Estimates, from a fitted model

For each compound: ML-estimated static dielectric constant; ML-estimated band gap [electronvolts]; ML-estimated formation energy [eV/atom]; ML-estimated volume per atom [Å³]; ML-estimated Debye temperature θ_D [K]
Os2Ir4SO12, 12.8 0.99 -0.97 10.88 368
PbMo2Na2O8, 12.5 3.56 -1.99 14.49 290
InCl3, 6.4 5.10 -1.40 26.5 166
KSb3, 19.8 0.77 -0.23 35.9 157
CdZn2SeO6, 9.7 3.60 -1.38 12.97 333
Sc0.27Al0.73N, 14.5 5.05 -1.71 11.11 785
Li3GaP2O8, 6.7 6.85 -2.61 10.93 536
KNdSiS2O10, 7.9 7.17 -2.48 13.00 417